Properties predicted by machine learning for real and hypothetical materials

W2CoP (tungsten cobalt phosphide) in Amm2, #38 by ML-r²SCAN -> elastic tensor component C13 198 GPa
YPdIrGa2 intermetallic in I-4m2, #119 by ML-r²SCAN -> elastic tensor component C13 110 GPa
HfZr2Rh9 intermetallic in P4/mmm, #123 by ML-r²SCAN -> elastic tensor component C13 180 GPa
ScCuAu4Ga2 intermetallic in R-3m, #166 by ML-r²SCAN -> elastic tensor component C13 96 GPa